Calculated results with some random noise added

{"compound": "hexagonal La2O3", "space_group": "P-3m1", "system": "vacancy of La next to a vacancy of O", "method": "approximate HSE06", "E_bind for (V_La-V_O)³⁻ formed from V_La³⁻ + V_O⁰ (> 0 is attractive) [eV]": 0.02}
{"compound": "alpha-alumina", "system": "Mg–Y defect pair (MgAl–YAl)", "method": "approximate HSE06", "E_bind for (Mg_Al-Y_Al)¹⁻ formed from Mg_Al¹⁻ + Y_Al⁰ (> 0 is attractive) [eV]": 0.02}
{"compound": "monoclinic hafnium oxide", "space_group": "P2₁/c", "system": "Sr–Li defect pair (Sr_Hf–Liᵢ)", "method": "approximate HSE06", "E_bind for (Sr_Hf-Liᵢ)¹⁻ formed from Sr_Hf²⁻ + Liᵢ¹⁺ (> 0 is attractive) [eV]": 0.72}
{"compound": "gallium nitride (GaN)", "system": "P–Si defect pair (PN–SiGa)", "method": "approximate HSE06", "E_bind for neutral defects (> 0 is attractive) [eV]": -0.04}
{"compound": "HfZrO4", "space_group": "Pc", "system": "Mg on Hf's site next to Sc on Hf's site, an ordered alloy", "method": "approximate HSE06", "remark": "the host may rearrange around Mg_Hf–Sc_Hf(0); the host may rearrange around Mg_Hf(0)", "E_bind for neutral defects (> 0 is attractive) [eV]": 1.58}
{"compound": "β-silicon nitride", "space_group": "P6₃/m", "system": "vacancy–H defect pair (V_Si–Hᵢ)", "method": "approximate HSE06", "remark": "the host may rearrange around v_Si–H_i(0); v_Si can rearrange into a lower defect", "E_bind for (V_Si-Hᵢ)⁰ formed from V_Si¹⁻ + Hᵢ¹⁺ (> 0 is attractive) [eV]": 2.42}
{"compound": "aluminum nitride (AlN)", "system": "Y–vacancy defect pair (YAl–VAl)", "method": "approximate HSE06", "remark": "Y_Al–v_Al(+1) can rearrange into a lower defect; Y_Al–v_Al can rearrange into a lower defect; the host may rearrange around Y_Al–v_Al(+1); v_Al can rearrange into a lower defect", "E_bind for (Y_Al-V_Al)¹⁺ formed from Y_Al⁰ + V_Al¹⁺ (> 0 is attractive) [eV]": -0.05}
{"compound": "alpha-tin monoxide", "system": "vacancy–vacancy defect pair (VO–VO)", "method": "approximate HSE06", "E_bind for (V_O-V_O)²⁺ formed from V_O⁰ + V_O²⁺ (> 0 is attractive) [eV]": 0.26}
{"compound": "argutite (germanium dioxide)", "system": "Ga–Sb defect pair (GaGe–SbGe)", "method": "approximate HSE06", "E_bind for neutral defects (> 0 is attractive) [eV]": 3.67}
{"compound": "zinc selenide (ZnSe)", "system": "Cl–N defect pair (ClSe–NSe)", "method": "approximate HSE06", "E_bind for (Cl_Se-N_Se)⁰ formed from Cl_Se¹⁺ + N_Se¹⁻ (> 0 is attractive) [eV]": 0.81}
{"compound": "zinc-blende GaAs", "space_group": "F-43m", "system": "B on Ga's site next to Ga on As's site", "method": "approximate HSE06", "remark": "B_Ga–Ga_As can rearrange into a lower defect", "E_bind for (B_Ga-Ga_As)¹⁺ formed from B_Ga⁰ + Ga_As¹⁺ (> 0 is attractive) [eV]": 0.59}